Machine-learning estimates, not calculations

zircon-type ZrSiO₄, aluminum–beryllium defect pair (Al_Si–Be_Si) | surrogate HSE06 hybrid DFT (remark: shallow levels aren't counted) | transition level below conduction band (-1/-2): 4.59 eV
theta-Al2O3 [C2/m], Be on Al's site next to Cu on Al's site | estimated HSE06 hybrid DFT | binding energy (positive if they attract) (Be_Al(+1) + Cu_Al(0) → Be_Al–Cu_Al(+1)): 0.53 eV